ML-r2SCAN meta-GGA predicts that a dilute Ga dopant in fcc Cu has a heat of solution from its element of -0.45 eV. ML-r2SCAN meta-GGA predicts that a dilute V dopant in bcc Ca has a heat of solution from its element of 1.24 eV. ML-r2SCAN meta-GGA gives a dilute P dopant in In (I41/amd) a heat of solution from its element of 0.76 eV. ML-r2SCAN meta-GGA gives a dilute Cu dopant in bcc Mo a heat of solution from its element of 1.12 eV. ML-r2SCAN meta-GGA predicts that a dilute O solute in Ag (P63/mmc) has a heat of solution from its element of 0.30 eV. ML-r2SCAN meta-GGA gives a dilute Cu dopant in Ti (P63/mmc) a heat of solution from its element of 0.38 eV. ML-r2SCAN meta-GGA gives a dilute Cu dopant in fcc Pd a heat of solution from its element of -0.19 eV. ML-r2SCAN meta-GGA gives a dilute Se solute in W (Pm-3n) a heat of solution from its element of 2.69 eV. ML-r2SCAN meta-GGA gives a dilute W dopant in alpha-Ta a heat of solution from its element of -0.17 eV. ML-r2SCAN meta-GGA predicts that a dilute W dopant in fcc Rh has a heat of solution from its element of -1.14 eV. ML-r2SCAN meta-GGA predicts that a dilute Ta dopant in Ga (P6/mmm) has a heat of solution from its element of 0.27 eV.